# A fitted model's guesses (not first-principles results)

crystal & symmetry & system & theory & remark & result \\
\hline
RaPtSi & P2$_{1}$3 & (100) facet & ML-r²SCAN & - & work function Φ 2.80 eV \\
amorphous In81Hf19 oxide & - & - & ML-r2SCAN+rVV10 & a learned potential made the glass & formation energy E$_{f}$ -2.20 eV atom⁻¹ \\
LiZn$_{3}$ & Pm$\bar{3}$m & - & ML-r²SCAN & - & modulus of elasticity in shear 31.6 GPa \\
Ca$_{4}$Sn$_{3}$GeP$_{8}$ & P1 & ($\bar{1}$11) facet & ML-r²SCAN & - & ionization potential (IP) 4.67 eV \\
P & Cmce & dilute Sc solute & ML-r2SCAN+rVV10 & - & solution energy relative to the elemental solute -1.42 eV \\
MgAl$_{4}$ZnSn$_{2}$O$_{12}$ & P$\bar{1}$ & - & ML-r2SCAN and r2SCAN+rVV10 & - & ε$_{s}$ 9.7 \\
Mg3ZnO4 & P-43m & Pd on Zn's site, in the growth that favours it most & ML-r2SCAN with HSE06 band edges & further charges may be stable & defect formation enthalpy with the Fermi energy at midgap 2.37 eV \\
tetragonal BaTiO$_{3}$(110)/orthorhombic BaPdS$_{2}$(110) & - & - & ML-r2SCAN+rVV10 & this method failed a lab check & work of separation (WoS) 0.68 J m-2 \\
KBePO$_{4}$ & Pna2$_{1}$ & - & ML-r2SCAN+rVV10 & - & estimated electronic band gap 6.09 eV \\
CrWS$_{4}$ & P$\bar{6}$m2 & - & ML-HSE06 & - & estimated electronic band gap 0.37 eV \\
2L-AgHf$_{6}$N$_{6}$H$_{4}$O$_{2}$ & - & - & ML-r2SCAN+rVV10 & this method failed a lab check & reversible work of separation per unit interface area 0.453 J m-2 \\
Nb$_{3}$Ir/AlGaN$_{2}$(0001) interface & - & - & ML-r²SCAN & - & interface energy 1.06 J m-2 \\
SrMg$_{4}$Ni$_{2}$ & P4$_{2}$/mnm & - & ML-r²SCAN & - & estimated electronic band gap 0.00 eV \\
HfTi$_{2}$C$_{3}$ & P$\bar{3}$m1 & (0001) facet & an ML model of the study of adsorption in HSE06+D4 (starting from r2SCAN's structures) & - & N* adsorption energy ΔE$_{ads}$ (hybrid DFT, HSE06+D4) -1.32 eV \\
Mg$_{3}$IrGa & Pmmn & - & ML-r²SCAN & - & heat of formation -0.34 eV atom⁻¹ \\
2L-CrO(OH)$_{2}$ & - & - & ML-r2SCAN+rVV10 & this method failed a lab check & reversible work of separation per unit interface area 0.870 J m-2 \\
Sc$_{6}$PdTe$_{2}$ & Pnma & - & ML-r²SCAN & - & resistivity ρ at 300 K 176 μΩ cm \\
amorphous Ge39Si27Se34 & - & - & ML-r2SCAN+rVV10 & a learned potential made the glass & modulus of elasticity in tension 53 GPa \\
CaSnGe & Cmcm & - & ML-r2SCAN+rVV10 & - & modulus of elasticity in shear 27.5 GPa \\
amorphous GeO$_{1.38}$N$_{0.41}$ & - & - & ML-r²SCAN & a learned potential made the glass & energy of formation -1.68 eV atom⁻¹ \\
Lu$_{4}$In$_{6}$Ni$_{10}$O$_{25}$ & I4 & - & ML-HSE06 & - & estimated electronic band gap 2.89 eV \\
amorphous Ta$_{46}$Se$_{39}$Sb$_{15}$ & - & - & ML-r2SCAN+rVV10 & a learned potential made the glass & modulus of elasticity in tension 68 GPa \\
SrZnNiO$_{3}$ & Cmcm & - & ML-HSE06 & - & ε$_{inf}$ 4.06 \\
V$_{4}$Si$_{3}$As$_{5}$ & P$\bar{4}$2m & (110) facet & ML-r²SCAN & - & work function Φ 4.55 eV \\
Al$_{6}$WO$_{12}$ & P$\bar{1}$ & - & ML-HSE06 & - & heat of formation -2.89 eV atom⁻¹ \\
MoNi$_{3}$/ZnS(001) interface & - & - & ML-r²SCAN & - & interface energy 1.38 J m-2 \\
Ta2Nb3Te4 & C2/m & (10-1) surface & ML-r²SCAN & - & surface energy σ 0.28 J m-2 \\
LiAgGa2Te4 & I-42m & - & ML-r2SCAN and r2SCAN+rVV10 & - & ε$_{inf}$ 8.6 \\
amorphous Si$_{0.89}$Al$_{0.11}$O$_{1.44}$N$_{0.34}$ & - & - & an ML model of a learned potential & - & mass density 2.45 g/cc \\
Y$_{2}$Zr$_{3}$Ti$_{3}$Zn$_{2}$ & P3 & (10$\bar{1}$1) facet & ML-r²SCAN & - & surface energy σ 1.53 J m-2 \\
amorphous Zr$_{0.38}$Hf$_{0.37}$Y$_{0.15}$Si$_{0.1}$O$_{1.4}$N$_{0.35}$ & - & - & ML-r²SCAN & a learned potential made the glass & ε$_{s}$ 21.3 \\
hexagonal Na$_{3}$As(0001)/β-BaB$_{2}$O$_{4}$(11$\bar{2}$0) heterojunction & - & - & ML-r2SCAN+rVV10 with HSE06 band edges & - & valence band offset of Na$_{3}$As with respect to BaB$_{2}$O$_{4}$ 4.18 eV \\